Machine-learning estimates, not calculations

ML-predicted r2SCAN+rVV10 predicts that a film of hexagonal InN(11$\bar{2}$0) on orthorhombic KAuO$_{2}$(010) has an interfacial work of separation of 0.51 J/m².
ML-predicted r2SCAN+rVV10 gives I4/mmm MoSi2(001) on Pm-3m TiTc(110) an interfacial work of separation of 4.67 J/m².